formula; symmetry; case; theory; remark; result
Mn₁₀Si₆B₇As₅; P6̄m2, no. 187; -; ML-r2SCAN, quasi-harmonic to first order; -; r2SCAN-calculated average linear thermal expansivity at room temperature 8.9 10⁻⁶/K
Fm3̄m NaBr(100)/P4/nmm NdOCl(001) heterointerface; -; -; ML-r2SCAN+rVV10 with HSE06 band edges; 4f levels left out; hole barrier from NaBr into NdOCl 0.59 eV
Sc₂Pt₂SbAs; Pm, no. 6; evaluated at temperature T = 300 K; ML-r2SCAN meta-GGA; -; phonon thermal conductivity of the isotopically pure crystal 7.5 W m-1 K-1
Au3In on Cd2SeTe(001); -; -; ML-r2SCAN with HSE06 band edges; this method failed a lab check; barrier height ΦBn 0.08 eV
Os(0001) in contact with Sr-terminated orthorhombic perovskite-structured SrZrO₃(010); -; -; ML-r2SCAN+rVV10 with HSE06 band edges; -; barrier height ΦBn 2.12 eV
KVO₃·H₂O; Pna2₁, no. 33; -; ML-r2SCAN meta-GGA; -; average linear thermal expansion coefficient at room temperature 23.8 10⁻⁶/K
Nb5Se11; Pm; -; ML-DFT (PBEsol); -; ΔEf -0.83 eV/atom
Cmcm Pd3Te2(010) on P-3m1 Ge2As2Te5(0001); -; -; ML-r2SCAN+rVV10 with HSE06 band edges; this method failed a lab check; barrier height ΦBn 0.18 eV